Rough figures, taken from calculations and perturbed at random.

Result for vacancy-assisted diffusion of substitutional nitrogen on oxygen sites in Ga₂O₃ (C2/m, β-phase, -1 charge state), approximate HSE06 level, migration barrier (along [0 1 0]): about 4.3 eV.
Going by approximate r2SCAN, the migration barrier (in all three dimensions) for interstitial antimony diffusion in MgO (Fm3̄m, rock-salt, -1 charge state) should be about 0.7 eV.
Entry for Ti migration by the interstitial mechanism in In2O3 (Ia-3, bixbyite, charge +4) (remark: In r2SCAN a form with the displaced host atom further from the guest, or the host further rearranged, lies up to 0.2 eV below the lowest compact form): approximate r2SCAN migration barrier (in all three dimensions) = about 0.88 eV.
This section concerns interstitial chlorine diffusion in O₃Y₂ (Ia3̄, bixbyite, +1 charge state), whose migration barrier (in all three dimensions) in approximate HSE06 is 1.69 eV.
The migration barrier (in all three dimensions) for S migration by the interstitial mechanism in ZnSe (F-43m, zinc-blende, charge 0), according to approximate r2SCAN, is 0.4 eV.
Q: What is the approximate r2SCAN migration barrier (in all three dimensions) for interstitial oxygen diffusion in AsGa (F4̄3m, zinc-blende, neutral)? A: about 1.94 eV.
Within the approximate r2SCAN approximation, the migration barrier (within the (1 0 0) plane) for interstitial germanium diffusion in O₂Zr (P2₁/c, monoclinic, +4 charge state) takes the value about 3.2 eV.
According to approximate r2SCAN, the migration barrier (in all three dimensions) for interstitial germanium diffusion in AsB (F4̄3m, zinc-blende, neutral) equals 2.05 eV.
Approximate r2SCAN predicts the migration barrier (in all three dimensions) for interstitial helium diffusion in SeZn (F4̄3m, zinc-blende, neutral) to be 0.7 eV.
Approximate HSE06 predicts the migration barrier (in all three dimensions) for Br migration by the interstitial mechanism in BAs (F-43m, zinc-blende, charge -1) to be about 1.33 eV.
The migration barrier (in all three dimensions) for interstitial boron diffusion in CaF₂ (Fm3̄m, fluorite-type, +3 charge state) (remark: 1 of the search's elastic bands or relaxations gave no result, which could hide a lower path), according to approximate HSE06, is 1.0 eV.
The table lists the approximate r2SCAN migration barrier (in all three dimensions) for Mn migration by the interstitial mechanism in ZnS (F-43m, zinc-blende, charge +2, unpaired electrons: 5) as 0.53 eV.
Q: What is the approximate r2SCAN migration barrier (in all three dimensions) for interstitial silicon diffusion in CaF₂ (Fm3̄m, fluorite-type, neutral)? A: about 0.47 eV.
Our approximate HSE06 estimate of the migration barrier (in all three dimensions) for interstitial ruthenium diffusion in InP (F4̄3m, zinc-blende, +1 charge state, unpaired electrons: 3) (remark: The search reached its limit of time before it had tried every likely hop, so a lower path is likelier than usual) is about 0.2 eV.
The migration barrier (within the (0 1 0) plane) obtained with approximate r2SCAN for interstitial hydrogen diffusion in HfO₄Zr (Pc, ordered ferroelectric, +1 charge state) is 0.6 eV.
